Approximate values from a learned model for possibly hypothetical materials:

ML-r2SCAN+U run on MnO24P6Sb3 (#4) finished: estimated volume deformation potential of the band gap aV = -0.9 eV